Learned estimates of DFT results for known or invented materials (not simulated directly)

According to ML-r²SCAN+rVV10, KSbS2 [I4/mcm] has an isotropic average of the lattice thermal conductivity tensor at 300 K without isotopic disorder (phonon Boltzmann equation, r2SCAN meta-GGA) of 1.43 W/(m·K).
At the ML-DFT-r2SCAN level, monoclinic La1 Mg3 N3 [#12] (at 300 K) shows a lattice thermal conductivity κl in the absence of isotopic disorder of 4.2 W/(m·K).
According to ML-r²SCAN+rVV10, Ag3NbTe2Se2 [Cmm2] (at 300 K) has a lattice thermal conductivity κl in the absence of isotopic disorder of 1.98 W/(m·K).
At the ML-DFT-r2SCAN level, Ca2CdWO6 [P21/c] (at 300 K) shows a lattice thermal conductivity κl in the absence of isotopic disorder of 2.84 W/(m·K).
According to ML-DFT-r2SCAN, monoclinic Bi1 Ga7 Gd24 O48 [#8] (at 300 K) has a lattice thermal conductivity κl in the absence of isotopic disorder of 3.5 W/(m·K).
According to ML-DFT-r2SCAN, RuSi31 [I-43m] (temperature: 300) has an isotropic average of the lattice thermal conductivity tensor at 300 K without isotopic disorder (phonon Boltzmann equation, r2SCAN meta-GGA) of 21.2 W/(m·K).
At the ML-r²SCAN+U level, Ca3Nb2Si3O12 [I41/a] (at 300 K) shows a lattice thermal conductivity κl in the absence of isotopic disorder of 3.4 W/(m·K).
According to ML-DFT-r2SCAN, orthorhombic B6 Ba1 Cr1 Na2 P12 Re2 [#36] has an isotropic average of the lattice thermal conductivity tensor at 300 K without isotopic disorder (phonon Boltzmann equation, r2SCAN meta-GGA) of 10.0 W/(m·K).
At the ML-r²SCAN+U level, monoclinic Ag1 Cu1 F6 Fe1 [#15] (at 300 K) shows a lattice thermal conductivity κl in the absence of isotopic disorder of 1.20 W/(m·K).
At the ML-DFT-r2SCAN level, rhombohedral Al3 O6 Re1 [#148] (at 300 K) shows a lattice thermal conductivity κl in the absence of isotopic disorder of 11.7 W/(m·K).
At the ML-r²SCAN+U level, cubic Ce1 K3 Nb2 O8 [#216] (at 300 K) shows a lattice thermal conductivity κl in the absence of isotopic disorder of 1.05 W/(m·K).
At the ML-r²SCAN+U level, La2CuCoO6 [R-3] (at 300 K) shows a lattice thermal conductivity κl in the absence of isotopic disorder of 2.71 W/(m·K).
At the ML-r²SCAN+rVV10 level, monoclinic Ga2 Mg1 O4 [#8] (at 300 K) shows a lattice thermal conductivity κl in the absence of isotopic disorder of 18.1 W/(m·K).
According to ML-r²SCAN+rVV10, monoclinic Al1 As1 O1 Zn1 [#8] (temperature: 300) has an isotropic average of the lattice thermal conductivity tensor at 300 K without isotopic disorder (phonon Boltzmann equation, r2SCAN meta-GGA) of 7.5 W/(m·K).
According to ML-r²SCAN+U, triclinic Mn2 O17 Rb2 Si4 Zn6 [#1] (at 300 K) has a lattice thermal conductivity κl in the absence of isotopic disorder of 1.78 W/(m·K).
According to ML-DFT-r2SCAN, cubic ordered Hf0.9375Zr0.0625O2 [#229] (at 300 K) has a lattice thermal conductivity κl in the absence of isotopic disorder of 6.1 W/(m·K).
According to ML-r²SCAN+U, tetragonal Co1 Fe1 Mg30 O32 [#123] (at 300 K) has a lattice thermal conductivity κl in the absence of isotopic disorder of 33 W/(m·K).
At the ML-DFT-r2SCAN level, triclinic Hf1 N1 Nb1 O3 [#2] (at 300 K) shows a lattice thermal conductivity κl in the absence of isotopic disorder of 9.0 W/(m·K).
According to ML-r²SCAN+rVV10, monoclinic Mn9 Se15 Si2 Sn1 [#14] (at 300 K) has a lattice thermal conductivity κl in the absence of isotopic disorder of 0.79 W/(m·K).
According to ML-r²SCAN+rVV10, RbGdCdSe3 [Cmcm] (temperature: 300) has an isotropic average of the lattice thermal conductivity tensor at 300 K without isotopic disorder (phonon Boltzmann equation, r2SCAN meta-GGA) of 1.19 W/(m·K).
At the ML-r²SCAN+rVV10 level, trigonal Mo2 O1 Se3 [#156] (temperature: 300) shows an isotropic average of the lattice thermal conductivity tensor at 300 K without isotopic disorder (phonon Boltzmann equation, r2SCAN meta-GGA) of 41 W/(m·K).
At the ML-DFT-r2SCAN level, orthorhombic Mg5 N5 P1 [#57] shows an isotropic average of the lattice thermal conductivity tensor at 300 K without isotopic disorder (phonon Boltzmann equation, r2SCAN meta-GGA) of 8.7 W/(m·K).
At the ML-r²SCAN+rVV10 level, orthorhombic Cu1 In3 P2 S2 [#42] (temperature: 300) shows an isotropic average of the lattice thermal conductivity tensor at 300 K without isotopic disorder (phonon Boltzmann equation, r2SCAN meta-GGA) of 9.1 W/(m·K).
According to ML-r²SCAN+rVV10, trigonal Ca1 F2 O6 S2 [#147] (at 300 K) has a lattice thermal conductivity κl in the absence of isotopic disorder of 1.24 W/(m·K).